Estimated by a model fitted to DFT

Compound  Symmetry  Case  Theory  Remark  Result
hexagonal La2O3  -  P on O's site next to interstitial F  estimated HSE06  shallow levels aren't counted  +2/0 level relative to the VBM 2.59 eV
bixbyite In2O3  -  Be_In substitutional defect immediately neighbouring the Li_In substitutional defect  ML-predicted HSE06  shallow levels aren't counted  ε(0/-1) above the valence band maximum 1.2 eV
zinc-blende BAs  -  single Fe interstitial with substitutional Mn on the B site as its nearest neighbour  ML-predicted HSE06  shallow levels aren't counted  transition level above valence band (+2/+1) 0.11 eV
HfO2  Pca21  O_Hf-O_i complex  ML-estimated HSE06  shallow levels aren't counted  transition level above valence band (+1/0) 1.26 eV
α-Al2O3  R-3c  In_Al substitutional defect immediately neighbouring Cu at an interstitial site  estimated HSE06  shallow levels aren't counted  thermodynamic charge transition level (+3/+2) from the valence band 0.78 eV
fluorite CaF2  -  C_F-P_F pair  estimated HSE06  shallow levels aren't counted  transition level above valence band (+3/+1) 4.24 eV
hexagonal GaN  -  Fe atom occupying a Ga site paired with an extra, interstitial C atom  ML-HSE06  shallow levels aren't counted  thermodynamic charge transition level (0/-1) from the valence band 2.57 eV
m-ZrO2  -  single Co interstitial and an interstitial O atom side by side  ML-estimated HSE06  shallow levels aren't counted  transition level above valence band (+3/+2) 1.24 eV
wurtzite BeO  -  B_Be-Cu_Be complex  estimated HSE06  shallow levels aren't counted  (+2/+1) level measured from the valence band maximum 0.39 eV
α-quartz SiO2  -  Cd substituting for Si paired with a Ge atom occupying a Si site  ML-estimated HSE06  shallow levels aren't counted  (+1/0) level measured from the valence band maximum 0.59 eV
hexagonal BN  -  C on B's site next to Nb on B's site  ML-HSE06  shallow levels aren't counted  position of the +2/+1 level above the VBM 1.69 eV
wurtzite AlN  -  Sr in place of one Al atom beside Nb on the Al site  ML-HSE06  shallow levels aren't counted  thermodynamic +2/+1 level above the valence band 0.37 eV
β-Si3N4  P63/m  As atom occupying a N site beside Ag on the Si site  surrogate HSE06  shallow levels aren't counted  -1/-2 ionization level above the VBM 3.09 eV
HfZrO4  Pc  Sb_Zr-Sc_Hf complex, an ordered alloy  surrogate HSE06  shallow levels aren't counted  transition level above valence band (0/-2) 4.06 eV
zinc-blende GaP  -  Ba on Ga's site next to S on P's site  ML-HSE06  shallow levels aren't counted  transition level above valence band (+1/0) 0.16 eV
rutile SnO2  P42/mnm  Li-on-Sn substitution with Li occupying one Sn site as its nearest neighbour  surrogate HSE06  shallow levels aren't counted  -4/-5 thermodynamic level (from VBM) 2.81 eV
quartz-type GeO2  -  nearest-neighbor pair of a Te_O substitution and Si substituting for Ge  ML-estimated HSE06  shallow levels aren't counted  +3/+2 charge-state transition energy above the VBM 0.59 eV
zinc-blende ZnTe  -  N_Te-Cr_i complex  ML-estimated HSE06  shallow levels aren't counted  location of ε(0/-1) above the valence band edge 1.36 eV
InGaZnO4  P2/m  Ge at a Zn site paired with Sc at a Zn site, an ordered alloy  ML-predicted HSE06  shallow levels aren't counted  ε(+3/+1) above the valence band maximum 2.98 eV
silicon  -  N interstitial beside Zn replacing a Si atom  ML-HSE06  shallow levels aren't counted  transition level above valence band (+1/0) 0.28 eV
4H-SiC  -  Sr_Si-Ti_Si complex  ML-predicted HSE06  shallow levels aren't counted  +1/0 level relative to the VBM 0.43 eV
cubic scandium oxide  -  interstitial H atom complexed with an interstitial vanadium atom  ML-predicted HSE06  shallow levels aren't counted  transition level above valence band (+1/0) 4.04 eV
Si2N2O  Cmc21  Ca_Si substitutional defect and Ti at a site normally held by Si side by side  surrogate HSE06  shallow levels aren't counted  transition level above valence band (-1/-2) 2.37 eV
diamond (C)  -  substitutional O complexed with vanadium in an interstitial position  ML-predicted HSE06  shallow levels aren't counted  transition level above valence band (0/-1) 3.86 eV
rock-salt MgO  -  Sb-on-Mg substitution immediately neighbouring the K interstitial  ML-HSE06  shallow levels aren't counted  (+3/+2) level measured from the valence band maximum 2.52 eV
Cu2O  Pn-3m  Cl_O-S_O pair  ML-HSE06  shallow levels aren't counted  location of ε(+1/-1) above the valence band edge 1.3 eV
cubic Y2O3  -  arsenic on the oxygen site paired with a missing oxygen atom  ML-HSE06  shallow levels aren't counted  (+4/+3) level measured from the valence band maximum 1.34 eV
zinc-blende ZnS  -  nearest-neighbor pair of zirconium on the zinc site and a Cl_S substitution  estimated HSE06  shallow levels aren't counted  ε(+3/+1) − E_V 1.61 eV
2H-WSe2  P63/mmc  Ag on W's site next to Ga on W's site  ML-predicted HSE06  shallow levels aren't counted  ε(-1/-2) − E_V 0.75 eV
wurtzite ZnO  -  fluorine substituting for oxygen paired with an extra, interstitial copper atom  ML-HSE06  shallow levels aren't counted  thermodynamic +3/+2 level above the valence band 0.36 eV
In0.5Ga0.5As, with In and Ga in alternate (001) planes (the real alloy is mostly random)  -  Fe-on-Ga substitution as a nearest neighbour of Si on the Ga sublattice  ML-HSE06  shallow levels aren't counted  transition level above valence band (+1/0) 0.08 eV
beta-Ga2O3  C2/m  As_O-Mo_Ga complex  estimated HSE06  shallow levels aren't counted  transition level for +3/+2 relative to the VBM 1.21 eV